Estimated by a model fitted to DFT

Within ML-r2SCAN+rVV10, Zr3AlN (001)/Ti3InN (111) is found to have a work of separation (WoS) of 3 J m-2.
P-6m2 WC(10-10) on Pnma BaCeO3(010) was studied in ML-r2SCAN+rVV10 (remark: this method failed a lab check: work of separation), where its work of separation (WoS) equals 1.5 J m-2.
Within ML-r2SCAN+rVV10, the IrSi (011) (MnP structure)/Ag (111) interface (remark: this method has passed no lab check, and failed one on pairs that react) is found to have an interfacial cleavage energy of 2.2 J m-2.
Im-3m Ta(110) on Fm-3m Ni(111) was studied in ML-r2SCAN+rVV10, where its work of separation (WoS) equals 5.2 J m-2.
Hf (0001)/Ga2S3 (010) was studied in ML-r2SCAN+rVV10 (remark: this method failed a lab check: work of separation), where its work of separation (WoS) equals 2.5 J m-2.
Within ML-r2SCAN+rVV10, BaSe (100)/Tm2O2S (0001) is found to have a work of separation (WoS) of 0.5 J m-2.
Within ML-r2SCAN+rVV10, I4/mmm In(001) on I4/mcm Ta2B(101) is found to have a work of separation (WoS) of 2.8 J m-2.
HfB2 (11-20)/K3P (10-10) was studied in ML-r2SCAN+rVV10 (remark: this method failed a lab check: work of separation), where its work of separation (WoS) equals 1.4 J m-2.
Within ML-r2SCAN+rVV10, the ZnTiO3 (10−14) (ilmenite structure)/Zn (0001) interface (remark: this method failed a lab check: a work of adhesion's change between two substrates) is found to have an interfacial cleavage energy of 0.6 J m-2.
Within ML-r2SCAN+rVV10, Fm-3m Cu(110) on P-3m1 ZrS2(0001) (remark: this method failed a lab check: work of separation) is found to have a work of separation (WoS) of 1.2 J m-2.
Within ML-r2SCAN+rVV10, P42/mnm IrO2(101) on Immm Nb3B4(001) is found to have a work of separation (WoS) of 5.1 J m-2.
Within ML-r2SCAN+rVV10, NbIr (110)/TiGa3 (101) is found to have a work of separation (WoS) of 3.9 J m-2.
Within ML-r2SCAN+rVV10, VN (100)/SmRh (100) is found to have a work of separation (WoS) of 2.8 J m-2.
BiAlO3 (11-20)/SrO (100) was studied in ML-r2SCAN+rVV10, where its work of separation (WoS) equals 1.2 J m-2.
tetragonal MoO2 (101)/Mo2B (101) was studied in ML-r2SCAN+rVV10, where its work of separation (WoS) equals 3.5 J m-2.
Within ML-r2SCAN+rVV10, Pm-3m MgAg(110) on P-43m Cu3VSe4(110) (remark: this method failed a lab check: work of separation) is found to have a work of separation (WoS) of 1.1 J m-2.
Within ML-r2SCAN+rVV10, Os (10-11)/CaAl4O7 (110) (remark: this method failed a lab check: work of separation) is found to have a work of separation (WoS) of 1.9 J m-2.
Within ML-r2SCAN+rVV10, Pa (101)/Gd2BiO2 (103) is found to have a work of separation (WoS) of 3.2 J m-2.
Ti (0001)/SrMg2Bi2 (0001) was studied in ML-r2SCAN+rVV10 (remark: this method failed a lab check: work of separation), where its work of separation (WoS) equals 1.8 J m-2.
Within ML-r2SCAN+rVV10, Zr3Te (100)/TiAl3 (001) is found to have a work of separation (WoS) of 2.7 J m-2.
Ta3B2 (110)/PdHg (101) was studied in ML-r2SCAN+rVV10, where its work of separation (WoS) equals 3.6 J m-2.
Pd7Se4 (110)/Cu3Al (001) was studied in ML-r2SCAN+rVV10, where its work of separation (WoS) equals 2.5 J m-2.
Within ML-r2SCAN+rVV10, I4/mmm In(110) on Fm-3m PbSe(100) (remark: this method failed a lab check: work of separation) is found to have a work of separation (WoS) of 0.5 J m-2.
Within ML-r2SCAN+rVV10, Fm-3m Co2MnAl(100) on Pnma Sb2Se3(100) (remark: this method failed a lab check: work of separation) is found to have a work of separation (WoS) of 2.1 J m-2.